Ti₂CuIn₅ (space group P4/mmm) by ML-r2SCAN → bulk modulus K 92 GPa
LaNi (space group Pm3̄m), (110) face by ML-r2SCAN → workfunction 2.59 eV
P63/mmc Co(0001) on Fddd Ag2SeO4(001) by ML-r²SCAN+rVV10 with HSE06 band edges (remark: this method failed a lab check) → n-type Schottky barrier 0.39 eV
AgCuHgSiSe₄ (space group I4̄), Al at the Si position by ML-r²SCAN with HSE06 band edges (remark: further charges may be stable) → ε(0/−) − Ev 0.03 eV
SrZrO₃/PbTi₀.₅Sn₀.₅O₃ heterostructure, pseudomorphic on YInO₃(001) by an ML model of a dielectric-dependent hybrid + spin-orbit coupling (remark: this method failed a lab check) → conduction band offset ΔEc (positive if lower in the first layer) -1.48 eV
amorphous Al70Mg30 oxynitride with 31% N by ML-r²SCAN+rVV10 (remark: a learned potential made the glass) → density (d) 2.99 g/cm^3
Nb₁₈InGa₂Si₂Ge₄ (space group P4̄) by ML-r2SCAN → free-carrier plasma frequency 2.39 eV
ScAuBa2 (space group P4/nmm) by ML-r2SCAN → predicted band gap Eg 0.00 eV